{"compound": "NpHF6", "space_group": "C2/m, No. 12", "method": "ML-r²SCAN+rVV10", "effective mass of electrons [m_e]": 29}
{"compound": "PbFCl-type BaHCl(001) deposited on cubic SrO(100)", "method": "ML-r²SCAN+rVV10", "remark": "this method failed a lab check", "work of separation [J/m²]": 0.32}
{"compound": "IrBiSb", "space_group": "P21/c, No. 14", "system": "(12-1) facet", "method": "ML-RPBE", "CO adsorption energy using the revised PBE functional of Hammer, Hansen and Nørskov [eV]": -1.71}
{"compound": "junction between InxAl1−xSb (x = 0.0625) and In0.6875Ga0.3125As0.75Sb0.25 (substrate: GaAs0.125Sb0.875(001))", "method": "ML-HSE06 + spin-orbit coupling", "remark": "this method failed a lab check", "conduction-band offset (second layer minus the first layer) [eV]": -1.17}
{"compound": "PdH", "space_group": "Fm-3m", "system": "(111) surface", "method": "ML-r2SCAN meta-GGA", "electron work function [eV]": 5.28}
{"compound": "Sr2FeAuAs2", "space_group": "P-6m2, No. 187", "method": "ML-PBEsol + spin-orbit coupling", "electron-phonon resistivity at 300 K [micro-ohm cm]": 84}
{"compound": "amorphous C68Si14H18 at 2.339 g/cm³", "method": "ML-r2SCAN meta-GGA", "remark": "a learned potential made the glass", "static k value": 11.5}
{"compound": "melt-quenched amorphous Nb12In9Sb8Se71 (at.%)", "method": "ML-r²SCAN+rVV10", "remark": "a learned potential made the glass", "formation energy E_f [eV/atom]": -0.38}
{"compound": "Tb5Ga3Mo2O10", "space_group": "I4/m, No. 87", "method": "ML-r²SCAN+U", "bulk modulus B [GPa]": 142}
{"compound": "Nb2GeAsSe2", "space_group": "P21, No. 4", "system": "(001) facet", "method": "an ML model of the study of adsorption in HSE06+D4 (starting from r²SCAN's structures)", "HSE06-D4 Ead of C [eV]": 3.96}
{"compound": "SrCa2SnTe3Se", "space_group": "P21, No. 4", "method": "ML-r2SCAN meta-GGA", "effective mass of electrons [m_e]": 0.34}
{"compound": "Ra3SrIBr3F4", "space_group": "P21/c, No. 14", "method": "ML-r²SCAN+rVV10", "hole effective mass [m_e]": 3.3}
{"compound": "ZnRuF7", "space_group": "P212121, No. 19", "method": "ML-HSE06 hybrid DFT", "ε∞": 2.66}
{"compound": "LaRh2SbAs", "space_group": "P4/nmm", "method": "ML-r2SCAN meta-GGA", "G-modulus [GPa]": 47.9}
{"compound": "HfPdSeO5", "space_group": "Pm, No. 6", "method": "ML-r²SCAN and r²SCAN+rVV10", "static relative permittivity": 10.6}
{"compound": "Mg8Ga3CrO8N4", "space_group": "P1", "system": "(100) surface", "method": "ML-r2SCAN meta-GGA", "surface energy γ [J/m²]": 1.28}
{"compound": "AcAgO2", "space_group": "R-3m, No. 166", "method": "ML-HSE06 hybrid DFT", "ε∞": 3.82}
{"compound": "amorphous Sb17Ge4Se79", "method": "ML-r2SCAN meta-GGA", "remark": "a learned potential made the glass", "static k value": 15.0}
{"compound": "LaSnTe2", "space_group": "P4/mbm", "method": "ML-HSE06 hybrid DFT", "predicted band gap [eV]": 0.00}
{"compound": "BeSi4C4", "space_group": "R3m", "system": "(0001) surface, from the bulk band edges", "method": "ML-r2SCAN meta-GGA", "ionization potential (IP) [eV]": 4.46}
{"compound": "C3H4CdIO3S", "space_group": "P21/c, No. 14", "method": "ML-r²SCAN+rVV10", "hole effective mass [m_e]": 3.3}
{"compound": "junction between NaNbO3 and BaSnO3 (substrate: Ba0.5Ca0.5SnO3(001))", "method": "an ML model of a dielectric-dependent hybrid + spin-orbit coupling", "remark": "this method failed a lab check", "valence-band offset (first layer minus the second layer) [eV]": 0.65}
{"compound": "SrHg3O4", "space_group": "Pm-3m, No. 221", "system": "interstitial Na (Na_i)", "method": "an ML model of the study of a defect (r²SCAN, against HSE06's band edges)", "remark": "further charges may be stable", "ΔEf of the defect at midgap under optimal growth conditions for its formation [eV]": 1.03}
{"compound": "SrMgO3", "space_group": "P63/mmc, No. 194", "system": "(10-10) facet, from the bulk band edges", "method": "ML-HSE06 hybrid DFT", "ionization potential (IP) [eV]": 4.76}